Rough figures, taken from calculations and perturbed at random.

Applied to the complex formed by a Ge dopant on an In site and a Mo dopant on an In site in bixbyite indium sesquioxide, approximate HSE gives the E_b (neutral defects, > 0 is attractive) as -0.61 eV.
Going by approximate HSE, the E_b (neutral defects, > 0 is attractive) for the complex formed by an Al dopant on a Hf site and an Al dopant on a Hf site in monoclinic hafnium dioxide (P2_1/c) should be about 1.77 eV.
Turning to the complex formed by a Li dopant on a Zn site and a N dopant on a Se site in zinc blende ZnSe (F-43m), the approximate HSE E_b (neutral defects, > 0 is attractive) amounts to about 0.91 eV.
The approximate HSE value of the E_b (neutral defects, > 0 is attractive) for S on C's site next to vanadium (V, which isn't a vacancy) on Si's site in 4H-SiC (P63mc) is about 2.7 eV.
Entry for Al on Ga's site next to S on O's site in beta-Ga2O3 (C2/m): approximate HSE E_b (neutral defects, > 0 is attractive) = -0.07 eV.
With approximate HSE, the E_b (neutral defects, > 0 is attractive) for the complex formed by a B dopant on a Si site and interstitial F in 4H-silicon carbide (remark: B_Si–F_i can rearrange into a lower defect) is 3.4 eV.
For the complex formed by a C dopant on a N site and a Sn dopant on a Ga site in wurtzite gallium(III) nitride, the E_b (neutral defects, > 0 is attractive) expected from approximate HSE is about 3.08 eV.
Turning to Si on Ga's site next to Zn on Ga's site in InGaZnO4 (P2/m, an ordered alloy), the approximate HSE E_b (neutral defects, > 0 is attractive) amounts to 2.56 eV.
Result for the complex formed by a substitutional Al atom and a substitutional Ge atom in diamond (carbon), approximate HSE level, E_b (neutral defects, > 0 is attractive): -1.00 eV.
Approximate HSE predicts the E_b (neutral defects, > 0 is attractive) for Mg on Cu's site next to interstitial H in Cu2O (Pn-3m) (remark: the host may rearrange around Mg_Cu–H_i(0)) to be about 2.25 eV.
Our approximate HSE estimate of the E_b (neutral defects, > 0 is attractive) for Si on In's site next to Sn on In's site in CuAu-I ordered InGaAs2 (P-4m2, an ordered alloy) is -0.58 eV.
Density functional theory with approximate HSE puts the E_b (neutral defects, > 0 is attractive) for Hf on Si's site next to S on O's site in α-quartz SiO2 (P3221) at 0.44 eV.
Our approximate HSE estimate of the E_b (neutral defects, > 0 is attractive) for the complex formed by a C dopant on a S site and the S vacancy in 2H-tungsten disulphide is about 1.6 eV.
In the approximate HSE description of the complex formed by a F dopant on an O site and an O self-interstitial in HZO (Pc, ordered mixed crystal) (remark: the host may rearrange around F_O–O_i(0)), the E_b (neutral defects, > 0 is attractive) is about 3.46 eV.
The E_b (neutral defects, > 0 is attractive) that approximate HSE assigns to the complex formed by a Be dopant on a Si site and a Cl dopant on a C site in 4H-silicon carbide is about 6.68 eV.
